SrV2O6(101)/c-BN(110) by ML-r2SCAN+rVV10 with HSE06 band edges => valence band discontinuity ΔEv (positive if higher in SrV2O6) -1.77 eV
Sc3Sb2 (space group Cmcm), (021) surface by ML-r2SCAN meta-GGA => adsorption energy E_ads of F at the r2SCAN level -3.32 eV
Y(0001)/Mo5Si3(101) stack by ML-r2SCAN+rVV10 (remark: this method failed a lab check) => work of interfacial separation per unit area 3.51 J/m^2
Be3ZnSe4 (space group I-42m, No. 121), beryllium-site gallium by an ML model of the study of a defect (r2SCAN+rVV10, against HSE06's band edges, with one trapped carrier's self-interaction removed) (remark: further charges may be stable) => defect formation energy (DFE) with EF at the center of the band gap, under defect-favoring growth conditions 0.45 eV
ordered Cs0.5Na0.5SnAs (space group P312, No. 149) by ML-r2SCAN+rVV10 => heat of formation -0.44 eV per atom
CaTiO3 (space group I4/mcm) by ML-r2SCAN meta-GGA => electronic contribution to the dielectric constant from r2SCAN 5.60
Zr0.71Nb0.29O2.145 glass by ML-r2SCAN+rVV10 (remark: a learned potential made the glass) => Young's modulus 122 GPa
Lu0.18Sb0.57Se0.25 glass by ML-r2SCAN meta-GGA (remark: a learned potential made the glass) => zero-frequency dielectric constant 32.8
(111)-oriented Ba2Rb2Si2S3O4 surface (space group P1, No. 1) by ML-r2SCAN meta-GGA => surface energy 0.35 J/m^2
Nb3Sb/Ge(100) Schottky junction by ML-r2SCAN with HSE06 band edges (remark: this method failed a lab check) => n-type barrier height 0.54 eV
In3AlSb4 (space group P-43m), Y on In's site by ML-r2SCAN+rVV10 with HSE06 band edges (remark: further charges may be stable) => (1+/0) level relative to the valence band maximum 0.01 eV
(001)-oriented Pt7Ag surface (space group Pmma, No. 51) by ML-RPBE => oxygen adsorption energy calculated with the RPBE functional 1.62 eV
a-La0.9B0.1O1.5/monolayer WS2 insulator-semiconductor interface by ML-r2SCAN with hybrid band edges (remark: a learned potential made the glass; this method failed a lab check) => conduction band discontinuity ΔEc (positive if higher in La0.9B0.1O1.5) 3.50 eV
(001)-oriented BiGa2Pt6Mg3 surface (space group I4/mmm, No. 139) by ML-RPBE => chlorine adsorption energy calculated with the RPBE functional -0.10 eV
crystalline AlTc/a-HfO2 interface, with 4.5 interfacial O atoms per nm² by ML-r2SCAN meta-GGA (remark: a learned potential made the glass; this method failed a lab check) => WF_eff 4.32 eV
Li2PuO2 (space group Immm) by ML-HSE06 hybrid DFT => estimated Eg 0.09 eV
CrYTeO6 (space group P-31c, No. 163) by ML-r2SCAN+U => shear elastic modulus 80 GPa
PdCoNpLi2F10 (space group P-1, No. 2) by ML-r2SCAN+U => heat of formation -2.93 eV per atom
β-In0.5Ga1.5O3/β-AlIn0.5Ga0.5O3 on β-AlIn0.5Ga0.5O3(001) by an ML model of a dielectric-dependent hybrid+SOC (remark: this method failed a lab check) => conduction band discontinuity ΔEc (positive if higher in β-AlIn0.5Ga0.5O3) 0.44 eV
MgAg2GeTe4 (space group I-42m, No. 121), hydrogen interstitial by an ML model of the study of a defect (r2SCAN+rVV10, against HSE06's band edges) (remark: further charges may be stable) => defect formation energy (DFE) with EF at the center of the band gap, under defect-favoring growth conditions 1.61 eV
trigonal Si3N4(10-10)/Ag2BaGeS4(110) by ML-r2SCAN+rVV10 with HSE06 band edges => valence band discontinuity ΔEv (positive if higher in Si3N4) -1.55 eV
β-(Al0.75In0.25)2O3/β-Al1.25In0.5Ga0.25O3 interface grown on β-Al1.25In0.25Ga0.5O3(−201) by an ML model of a dielectric-dependent hybrid+SOC (remark: this method failed a lab check) => conduction band discontinuity ΔEc (positive if higher in β-Al1.25In0.5Ga0.25O3) -0.37 eV
(102)-oriented Mo2BiKO8 surface (space group Pccm, No. 49) by ML-r2SCAN meta-GGA => surface energy 0.33 J/m^2
Bi2Si2O7 (space group C2/m, No. 12) by ML-r2SCAN meta-GGA => mh* 1.07 mₑ